Approximate values: calculated results with some random noise added.

The approximate r2SCAN+rVV10 with HSE06 band edges data give the valence offset (film less substrate) for P63mc AlN (10-10)/Fm-3m CaTe (100) as about -1.61 eV.
Note that the approximate r2SCAN+rVV10 with HSE06 band edges valence offset (film less substrate) for P-3m1 HfS2 (0001)/Pnma GeSe (100) is -1.6 eV.
We consider Pbca HfO2 (010)/Fm-3m SrO (100), for which the approximate r2SCAN+rVV10 with HSE06 band edges valence offset (film less substrate) is -0.64 eV.
According to approximate r2SCAN+rVV10 with HSE06 band edges, the valence offset (film less substrate) for Fd-3m MgIn2S4 (100)/F-43m GaP (100) equals -0.93 eV.
Here the valence offset (film less substrate) for Fm-3m CrN(100) on I41/amd TaBO4(100) is given by approximate r2SCAN+rVV10 with HSE06 band edges as 2.5 eV.
Evaluating the valence offset (film less substrate) for P212121 Ag2GeO3 (011)/P42/mnm ZnF2 (100) with approximate r2SCAN+rVV10 with HSE06 band edges gives about 2.76 eV.
